Properties predicted by machine learning for known or invented materials (not calculations).

[ML-r2SCAN] largely disordered Y3Ti on amorphous Al2O3 (remark: a learned potential made the glass): unrelaxed work of separation = 4.51 J/m²
[ML-r2SCAN] Mn3Ba on top of SiO2 (remark: a learned potential made the glass): unrelaxed work of separation = 1.93 J/m²
[ML-r2SCAN] largely disordered La3Cr on top of HfSiO4, with 2 O/nm² at the interface (remark: a learned potential made the glass): unrelaxed work of separation = 3.08 J/m²
[ML-r2SCAN] Al3V on top of Al2O3 (remark: a learned potential made the glass): unrelaxed work of separation = 1.41 J/m²
[ML-r2SCAN] MgRu on top of HfO2 (remark: a learned potential made the glass): unrelaxed work of separation = 2.18 J/m²
[ML-r2SCAN] crystalline NbRu on top of SiO2 (remark: a learned potential made the glass): unrelaxed work of separation = 2.13 J/m²
[ML-r2SCAN] crystalline Mo3CuN4 on amorphous HfO2 (remark: a learned potential made the glass): unrelaxed work of separation = 2.02 J/m²
[ML-r2SCAN] Ta3Pd on top of HfO2, with 4.5 O/nm² at the interface (remark: a learned potential made the glass): unrelaxed work of separation = 3.38 J/m²
[ML-r2SCAN] largely disordered TiTl on top of ZrO2 (remark: a learned potential made the glass): unrelaxed work of separation = 2.38 J/m²
[ML-r2SCAN] Sn3Hf on top of SiO2 (remark: a learned potential made the glass): unrelaxed work of separation = 0.12 J/m²
[ML-r2SCAN] crystalline PdRu on top of Al2O3 (remark: a learned potential made the glass): unrelaxed work of separation = 1.20 J/m²
[ML-r2SCAN] crystalline PtZn on amorphous HfSiO4 (remark: a learned potential made the glass): unrelaxed work of separation = 0.80 J/m²
[ML-r2SCAN] crystalline Al3Ag on top of Al2O3 (remark: a learned potential made the glass): unrelaxed work of separation = 1.68 J/m²
[ML-r2SCAN] NbZr on amorphous SiO2 (remark: a learned potential made the glass): unrelaxed work of separation = 2.85 J/m²
[ML-r2SCAN] IrSc on amorphous Al2O3 with 4.5 O/nm² between them (remark: a learned potential made the glass): unrelaxed work of separation = 3.54 J/m²
[ML-r2SCAN] Pd3Ti on top of HfO2 (remark: a learned potential made the glass): unrelaxed work of separation = 1.95 J/m²
[ML-r2SCAN] crystalline Ag3Re on top of ZrO2 (remark: a learned potential made the glass): unrelaxed work of separation = 0.91 J/m²
[ML-r2SCAN] NbTl on amorphous ZrO2 (remark: a learned potential made the glass): unrelaxed work of separation = 0.56 J/m²
[ML-r2SCAN] Au3Zr on top of HfSiO4, with 2 O/nm² at the interface (remark: a learned potential made the glass): unrelaxed work of separation = 1.86 J/m²
[ML-r2SCAN] crystalline BiTaC2 on top of HfSiO4 (remark: a learned potential made the glass): unrelaxed work of separation = 0.60 J/m²
[ML-r2SCAN] crystalline Mo3PtC4 on top of Al2O3 (remark: a learned potential made the glass): unrelaxed work of separation = 1.06 J/m²
[ML-r2SCAN] largely disordered Pt3Y on top of ZrO2 (remark: a learned potential made the glass): unrelaxed work of separation = 3.19 J/m²
[ML-r2SCAN] AuCo on top of SiO2 (remark: a learned potential made the glass): unrelaxed work of separation = 0.07 J/m²
[ML-r2SCAN] SnTa on top of Al2O3 (remark: a learned potential made the glass): unrelaxed work of separation = 0.40 J/m²